Machine-learning estimates, not calculations

ML-HSE06 predicts that a single F atom replacing O with a single Li interstitial as its nearest neighbour in θ-Al2O3 has a pair binding energy for a Fermi level at the conduction band's bottom of 1.03 eV.